Learned estimates of DFT results for materials that may not exist:

amorphous Al2O3/Y2O3-doped SiO2 (4.9 mol% Al2O3 and 4.9 mol% Y2O3) by ML-r2SCAN meta-GGA (remark: a learned potential made the glass) => predicted band gap including tail states 4.91 eV
K(110) on Sr-ended SrVO3(001) (cubic perovskite structure) by ML-r²SCAN+rVV10 (remark: this method failed a lab check) => interfacial cleavage energy 0.45 J m-2
Tl3CuGe2P8Se4 (1 1 0) [P-42m] by ML-r²SCAN+rVV10 => IP 4.98 eV
tetragonal Y2BiO2(103)/cubic NaI(110) stack by ML-r²SCAN+rVV10 (remark: this method failed a lab check) => work of separation (WoS) 0.51 J m-2
Sr2AlPt5 [I-4m2] by ML-r2SCAN meta-GGA => shear modulus G 43.8 GPa
Ta5Mo4 (3 1 0) [I4/mmm] by ML-r²SCAN+rVV10 => specific surface energy 3.42 J m-2
La2Al [Pnma] by ML-r2SCAN meta-GGA => Drude plasma frequency 2.43 eV
cubic SrPd2(111)/rhombohedral KLaTe2(0001) stack by ML-r²SCAN+rVV10 (remark: this method failed a lab check) => work of separation (WoS) 0.84 J m-2